Machine-learning estimates, not calculations

ML-predicted r2SCAN+rVV10 run on orthorhombic BaAg2 (011) on top of hexagonal GaN (10-10) (remark: this method failed a lab check: work of separation) finished: ideal work of separation = 1.28 J m-2
ML-predicted r2SCAN+rVV10 run on full-Heusler Co2FeSi (111) on top of cubic PbTe (100) (remark: this method failed a lab check: work of separation) finished: ideal work of separation = 2.09 J m-2